# ML estimates for real and hypothetical materials (not calculations)

a-Hf33.2Ti6.3O23N37.5
functional: ML-r²SCAN with HSE06's shift
remark: a learned potential made the glass; this method failed a lab check
estimated Tauc gap: 2.9 eV

a-Y24.3Te13.1O62.6
functional: ML-r²SCAN with HSE06's shift
remark: a learned potential made the glass; this method failed a lab check
estimated Tauc gap: 3.9 eV

amorphous Ge23As24S17Te36
functional: ML-r²SCAN with HSE06's shift
remark: a learned potential made the glass; this method failed a lab check
estimated Tauc gap: 0.8 eV

a-Hf21.8Al14.6O59.8N3.8
functional: ML-r²SCAN with HSE06's shift
remark: a learned potential made the glass; this method failed a lab check
estimated Tauc gap: 4.9 eV

amorphous Zr87Hf13 oxynitride with 22% N
functional: ML-r²SCAN with HSE06's shift
remark: a learned potential made the glass; this method failed a lab check
estimated Tauc gap: 3.6 eV

amorphous Pb69Al25Fe6 oxide
functional: ML-r²SCAN with HSE06's shift
remark: a learned potential made the glass; this method failed a lab check
estimated Tauc gap: 2.9 eV

tin-germanium-arsenic metallic glass (79 at.% Sn, 11 at.% Ge and 10 at.% As)
functional: ML-r²SCAN with HSE06's shift
remark: a learned potential made the glass; this method failed a lab check
estimated Tauc gap: 0.3 eV

a-B19.7Si15Y4.7O48.5N12.1
functional: ML-r²SCAN with HSE06's shift
remark: a learned potential made the glass; this method failed a lab check
estimated Tauc gap: 5.5 eV

amorphous Ge64Te36
functional: ML-r²SCAN with HSE06's shift
remark: a learned potential made the glass; this method failed a lab check
estimated Tauc gap: 0.3 eV

amorphous Si63B26Zr11 oxide
functional: ML-r²SCAN with HSE06's shift
remark: a learned potential made the glass; this method failed a lab check
estimated Tauc gap: 6.2 eV

amorphous Sn63S23W14 oxide
functional: ML-r²SCAN with HSE06's shift
remark: a learned potential made the glass; this method failed a lab check
estimated Tauc gap: 3.6 eV

amorphous La53Sb27Zr20 oxide
functional: ML-r²SCAN with HSE06's shift
remark: a learned potential made the glass; this method failed a lab check
estimated Tauc gap: 4.6 eV

amorphous Ge46Te25S14P15
functional: ML-r²SCAN with HSE06's shift
remark: a learned potential made the glass; this method failed a lab check
estimated Tauc gap: 0.4 eV

amorphous hafnium-tellurium (26 at.% Hf and 74 at.% Te)
functional: ML-r²SCAN with HSE06's shift
remark: a learned potential made the glass; this method failed a lab check
estimated Tauc gap: 1.2 eV

amorphous Hf53Al31Ti16 oxide
functional: ML-r²SCAN with HSE06's shift
remark: a learned potential made the glass; this method failed a lab check
estimated Tauc gap: 4.3 eV

a-Y20.1Ta17.1O42N20.7
functional: ML-r²SCAN with HSE06's shift
remark: a learned potential made the glass; this method failed a lab check
estimated Tauc gap: 3.6 eV